# A fitted model's guesses for materials that may not exist (not simulated directly)

Crystal  Space group  System  Theory  Remark  Result
Sb(0001) on Mo-ended Mo2B(001) (CuAl2 structure)  -  -  ML-r2SCAN+rVV10  this method failed a lab check  work of separation 2.26 J/m²
1L WS2/Mg(0001) interface  -  -  ML-r2SCAN+rVV10 with HSE06 band edges  this method failed a lab check  electron barrier 0.45 eV
monoclinic Ag2CdS3SeSn  No. 8  Co on the Cd site (CoCd)  ML-r2SCAN+rVV10 with HSE06 band edges  further charges may be stable  transition level above valence band (+1/0) 0.12 eV
orthorhombic BO4V  No. 65  -  ML-HSE06 hybrid DFT  -  predicted band gap 1.42 eV
orthorhombic Cu9Ag6Sb5 (copper silver antimonide)  No. 59  (211) facet  ML-r2SCAN meta-GGA  -  work function 4.52 eV
cubic Y-Sc-Mg-Al compound YScMgAl  No. 216  -  ML-r2SCAN meta-GGA  -  shear modulus 40.7 GPa
RuAl(110) on top of HfSiO4(100) (zircon structure)  -  -  ML-r2SCAN+rVV10 with HSE06 band edges  -  electron barrier 2.71 eV
hexagonal MoSe2(0001)/cubic SrTe(100) interface, fit 2  -  -  ML-r2SCAN+rVV10  this method failed a lab check  work of separation 0.32 J/m²
Fm-3m ThN(111) on P42/mnm RuO2(101)  -  -  ML-r2SCAN+rVV10  this method failed a lab check  work of separation 5.76 J/m²
amorphous Zr61Hf28La11 oxide  -  -  ML-r2SCAN meta-GGA  a learned potential made the glass  static dielectric constant 22.8
PtCr deposited on a-SiO2  -  -  ML-r2SCAN meta-GGA  a learned potential made the glass; this method failed a lab check  effective work function 4.50 eV
monolayer BiOCl on CoSi2(110)  -  -  ML-r2SCAN+rVV10 with HSE06 band edges  this method failed a lab check  electron barrier -0.02 eV
KTcO4  I41/a  Hg on O's site, in the growth that favours it most  ML-r2SCAN with HSE06 band edges  further charges may be stable  formation energy with Fermi level in mid gap 1.76 eV
rhombohedral La-Y-Al-Co compound La4Y2Al24Co3  No. 146  -  ML-r2SCAN meta-GGA  -  predicted band gap 0.00 eV
rhombohedral Sc-Mg-Cu-Ga compound ScMgCuGa  No. 148  -  ML-r2SCAN meta-GGA  -  bulk modulus 79 GPa
ScSr deposited on a-Al2O3  -  -  ML-r2SCAN meta-GGA  a learned potential made the glass; this method failed a lab check  effective work function 3.23 eV
crystalline Zr3HfN4 deposited on a-Al2O3, interfacial oxygen 7 nm⁻²  -  -  ML-r2SCAN meta-GGA  a learned potential made the glass  unrelaxed work of separation 4.14 J/m²
ZrRh2  I4/mmm  Rh and Zr on each other's sites, charge: 0  ML-r2SCAN meta-GGA  -  energy to exchange two nearby atoms 2.60 eV
hexagonal BeS (beryllium sulfide)  No. 186  S vacancy (VS), in the growth environment that most promotes this defect  ML-r2SCAN with HSE06 band edges  further charges may be stable  formation energy with Fermi level in mid gap 2.78 eV
Mo(110) on top of LaScO3(001) (orthorhombic perovskite structure)  -  -  ML-r2SCAN+rVV10 with HSE06 band edges  -  electron barrier 1.69 eV
rock-salt NbN(100)/tetragonal CuGaSe2(110) interface  -  -  ML-r2SCAN+rVV10  this method failed a lab check  work of separation 1.07 J/m²
body-centered cubic Na(110)/δ-TaNi3(100) interface, fit 2  -  -  ML-r2SCAN+rVV10  this method failed a lab check  work of separation 1.56 J/m²
amorphous SiO2/HfO2 gate stack with 75% Sc–25% Sm oxide dipole layer  -  -  ML-r2SCAN meta-GGA  a learned potential made the glass; this method failed a lab check; the HfO2 is largely crystalline  threshold shift -0.225 V
crystalline Ta3AgN4 deposited on a-Al2O3, interfacial oxygen 4.5 nm⁻²  -  -  ML-r2SCAN meta-GGA  a learned potential made the glass  unrelaxed work of separation 3.78 J/m²
a-P19Sr13W68  -  -  ML-r2SCAN meta-GGA  a learned potential made the glass  density 12.72 g/cm³
monoclinic Hf5ZrAs6 (hafnium zirconium arsenide)  No. 12  -  ML-r2SCAN meta-GGA  -  plasma frequency 5.42 eV
orthorhombic F2O4SbTa  No. 62  -  ML-r2SCAN+rVV10  -  electron effective mass 0.66 electron masses
cubic Zn2NiMoO6 (zinc nickel molybdenum oxide)  No. 225  -  ML-HSE06 hybrid DFT  -  predicted band gap 2.65 eV
Ca2ZrSi4O12  P21/m  -  ML-r2SCAN meta-GGA  -  hole mass 4.6 m_e
Ga solute in Cu at 400 K  -  -  ML-r2SCAN meta-GGA  -  free energy of segregation to grain boundaries -0.23 eV
trigonal Al5B6CoO18  No. 150  -  ML-r2SCAN meta-GGA  -  predicted band gap 2.08 eV
orthorhombic Rb3CuSi4 (rubidium copper silicide)  No. 59  -  ML-HSE06 hybrid DFT  -  electronic permittivity 6.56